Surrogate-model predictions

[ML-predicted HSE06] magnesia (Fm-3m), vacancy-assisted diffusion of substitutional Nb on Mg sites, rock-salt, q=0: migration barrier = 3.31 eV
[surrogate HSE06] anatase (titania), (Li_Ti + C_i) complex: binding energy (positive if they attract) (Li_Ti(-1) + C_i(+4) → Li_Ti–C_i(+3)) = 1.77 eV
[estimated HSE06] m-hafnium dioxide, (N_O + Ni_i) complex (remark: shallow levels aren't counted): transition level above valence band (+3/+2) = 1 eV
[ML-predicted HSE06] zinc-blende gallium(III) arsenide (F-43m), (Sr_Ga + V_As) complex (remark: shallow levels aren't counted): transition level above valence band (0/-2) = 1.1 eV